junction between AlAsP (P content 12.5%) and Hg₀.₁₈₇₅Cd₀.₃₁₂₅Mg₀.₅S₀.₃₁₂₅Se₀.₆₈₇₅, strained to InP (001); ML-HSE06 with spin–orbit coupling (remark: this method failed a lab check); E_v(first layer) - E_v(second layer): 0.87 eV
tetragonal CuAl₂(101) deposited on trigonal PtSe₂(0001); ML-r²SCAN+rVV10 (remark: this method failed a lab check); work of separation: 0.81 J/m^2
BaSb₂Te₄ (I4mm); ML-r²SCAN; high-frequency dielectric constant ε_∞ (r2SCAN): 18.9
Rb₈CuPb₃O₁₀ (P4₂/nmc), at a temperature of 300 K; ML-r²SCAN+U; κ_L (isotopically pure): 0.75 W/m·K